Calculated results with some random noise added

- HfO2 (Pca2_1, no. 29), vacancy-assisted diffusion of substitutional F on O sites, polar orthorhombic, q = +1: approximate r2SCAN (remark: At the highest saddle the closed shell isn't the lowest electronic state; If the spin changes on the way, to 2 unpaired electrons, the barrier in r2SCAN could be as low as 2.42 eV; If the spin changes on the way, to 2 unpaired electrons, the barrier in HSE06 could be as low as 2.57 eV; In r2SCAN, in the smaller cell, this record's own spin lies at only 1.73 eV at the highest saddle of the path with 2 unpaired electrons) energy barrier for migration along [0 0 1] 3.1 eV
- corundum (Al2O3), Y_Al–N_O center: approximate HSE06 E_bind (N_O× + Y_Al× ⇌ (N_O-Y_Al)×, positive means attraction) 0.22 eV
- monoclinic ZrO2 (P21/c), C on O's site next to C on O's site: approximate HSE06 (remark: a level of C_O–C_O may be missing) E(0/-2) - E_VBM 3.77 eV
- 4H-SiC (P63mc), Al on Si's site next to interstitial C: approximate HSE06 E_bind (Al_Si× + C_i•• + h⁺ ⇌ (Al_Si-C_i)•••, positive means attraction) 1.79 eV
- Si, Pt_Si–In_Si center: approximate HSE06 E_bind (In_Si′ + Pt_Si× ⇌ (In_Si-Pt_Si)′, positive means attraction) 0.4 eV